A fitted model's guesses:

[ML-r2SCAN+D3] a-Si9As8Se83 (remark: a learned potential made the glass): per-atom formation energy = -0.06 eV atom⁻¹